Machine-learning estimates, not calculations

Formula & System & Functional & Remark & Result \\
\hline
zircon-type ZrSiO$_4$ & complex of a P dopant on a Si site and a Re dopant on a Si site & ML-HSE06 & shallow levels aren't counted & (+/0) CTL below the CBM 1.39 eV \\
beta-Si$_3$N$_4$ & complex of a Ba dopant on a Si site and an Y dopant on a Si site & ML-estimated HSE06 & shallow levels aren't counted & (−/2−) CTL below the CBM 3.32 eV \\
4H-SiC & complex of a F dopant on a Si site and a P dopant on a Si site & ML-predicted HSE06 & shallow levels aren't counted & (0/−) CTL below the CBM 0.41 eV \\
anatase (TiO$_2$) & complex of interstitial Cu and interstitial H & estimated HSE06 & shallow levels aren't counted & (3+/2+) CTL below the CBM 1.74 eV \\